Properties predicted by machine learning for possibly hypothetical materials:

ML-r2SCAN predicts that RbHSO₄ (space group P2₁/c) (remark: without LO-TO splitting) has a highest Γ-point phonon frequency of 2991 cm^-1.
ML-r2SCAN+rVV10 predicts that BaSnO₃(100) (Pm-3m) on top of GeSb₂Te₄(0001) (R-3m) (remark: this method failed a lab check) has a W_sep of 0.47 J m-2.
ML-HSE06 with spin–orbit coupling gives InGaAs (In fraction 0.4375)/Zn₀.₅₆₂₅Cd₀.₄₃₇₅S₀.₉₃₇₅Te₀.₀₆₂₅, (110) orientation, at the in-plane lattice constant of GaAs (remark: this method failed a lab check) a valence band discontinuity ΔEv (positive if higher in the first layer) of 1.35 eV.
ML-r2SCAN+rVV10 gives Zr₂Y₂As₂S₅O₅ (space group C222) a ΔHf of -2.37 eV atom⁻¹.
ML-r2SCAN predicts that Sc₀.₄₉Al₀.₂₆Si₀.₂₅O₁.₆₃ glass (remark: a learned potential made the glass) has an E_form of -3.32 eV atom⁻¹.
ML-r2SCAN on a learned potential's paths predicts that migration of the Al interstitial in Al₃GaFe₄ (space group P2/m) (path: the easiest) has an E_mig of 0.50 eV.
ML-r2SCAN with HSE06 band edges predicts that the point defect Si_Mg in MgSiN₂ (space group Pna2₁) (growth conditions giving the lowest defect formation energy) (remark: further charges may be stable) has a formation energy with the Fermi level at midgap of 1.91 eV.
ML-r2SCAN predicts that PtFe₂Si (space group F-43m) has a plasma frequency of 5.77 eV.
ML-r2SCAN predicts that CeCaGe₃O₉ (space group Pmn2₁) has a rigidity modulus of 92 GPa.
an ML model of a dielectric-dependent hybrid with spin–orbit coupling gives AgNbO₃/KNbO₃, (001) orientation, at the in-plane lattice constant of PbSnO₃ (remark: this method failed a lab check) a conduction band discontinuity ΔEc (positive if higher in the second layer) of 0.00 eV.
an ML model of a learned potential predicts that Ta₀.₆₃Mg₀.₂₁Ti₀.₁₆O₂.₁ glass has a dens. of 5.96 g/cc.
an ML model of a dielectric-dependent hybrid with spin–orbit coupling predicts that β-Al₀.₇₅In₀.₂₅GaO₃/β-Al₁.₅In₀.₂₅Ga₀.₂₅O₃, (001) orientation, at the in-plane lattice constant of β-Ga₂O₃ (remark: this method failed a lab check) has a conduction band discontinuity ΔEc (positive if higher in the second layer) of 0.43 eV.
ML-r2SCAN+rVV10 gives single-layer PtSe₂ in contact with Tl(0001) an unrelaxed work of separation W_sep of 0.59 J m-2.
ML-r2SCAN gives Zn₃Au₄Ba (space group R-3m) a ΔHf of -0.42 eV atom⁻¹.
ML-r2SCAN predicts that PtGe2 on 6H-SiC(000-1) has an interface energy of 1.34 J m-2.
ML-r2SCAN predicts that Ca12HgO13 (space group I4/m) has a conduction-band effective mass of 0.60 m₀.
ML-r2SCAN gives Rb3ZnH5 (space group I4/mcm) (remark: without LO-TO splitting) a highest Γ-point phonon frequency of 1562 cm^-1.
ML-HSE06 predicts that the point defect Li_Sr in apatite-type V₃Sr₅O₁₂F (remark: further charges may be stable) has a (+1/0) defect level above the top of the valence band of 0.54 eV.
ML-HSE06 with spin–orbit coupling gives InP/In₀.₃₇₅Al₀.₆₂₅As₀.₅₆₂₅P₀.₄₃₇₅, (001) orientation, at the in-plane lattice constant of InP (remark: this method failed a lab check) a conduction band discontinuity ΔEc (positive if higher in the second layer) of 0.43 eV.
ML-r2SCAN+rVV10 with HSE06 band edges gives a Sr₃P₄(110) (Fdd2)/ZnIn₂Se₄(001) (I-4) stack, coincidence cell 2 a valence band discontinuity ΔEv (positive if higher in the film) of 0.66 eV.
ML-r2SCAN with hybrid band edges gives amorphous Si0.9B0.1O0.43N1.01 on Si (remark: a learned potential made the glass; this method failed a lab check) a conduction band discontinuity ΔEc (positive if higher in the insulator) of 2.19 eV.
ML-r2SCAN gives the Ca₂N/AlGaSb₂(001) interface an interface energy of -0.67 J m-2.
ML-r2SCAN predicts that BiSc on amorphous Al2O3 (remark: a learned potential made the glass; this method failed a lab check) has a gate electrode EWF of 3.50 eV.
ML-DD-RSH-CAM gives Hf on La's site in La2Ga4O9 (space group Pbam) (remark: further charges may be stable) a (+1/0) defect level above the top of the valence band of 5.80 eV.